Machine-learning estimates, not calculations

According to ML-r²SCAN+rVV10, a Ti2InN(0001) (P6_3/mmc)/VIr3(110) (Pm-3m) junction has an interface separation energy of 6.26 J/m2. According to ML-r²SCAN+rVV10, a Ru(0001) (P6_3/mmc)/SnTe(100) (Fm-3m) junction (remark: this method failed a lab check: work of separation) has an interface separation energy of 2.22 J/m2. According to ML-r²SCAN+rVV10, an YCo5(10-10) (P6/mmm)/HfSi2(001) (Cmcm) junction has an interface separation energy of 4.57 J/m2. According to ML-r²SCAN+rVV10, Pa-3 PtP2(110) on P21/c SrNb2O6(010) has an interface separation energy of 0.88 J/m2.